These calculated values have been blurred a little, so none is exact.

With approximate r²SCAN with HSE06 band edges, the n-type barrier height for ScAg on AlGaN2(0001) (remark: this method failed its lab check) is about 0.5 eV.
With exchange and correlation described by approximate r²SCAN with HSE06 band edges, the n-type barrier height for titanium/H-terminated diamond (001) (remark: this method failed its lab check) is about 4.8 eV.
With exchange and correlation described by approximate r²SCAN with HSE06 band edges, the n-type barrier height for La3In/cadmium sulfide (10-10) (remark: this method failed its lab check) is 0.18 eV.
Density functional theory with approximate r²SCAN+rVV10 with HSE06 band edges puts the n-type barrier height for Bi(0001) on Y2SiO5(001) (X2 oxyorthosilicate structure) at 3.40 eV.
The table lists the approximate r²SCAN+rVV10 with HSE06 band edges n-type barrier height for chromia (0001) contacted by LaGa2 (0001) (remark: this method failed a lab check: a barrier's change between two metals on one substrate) as 0.58 eV.
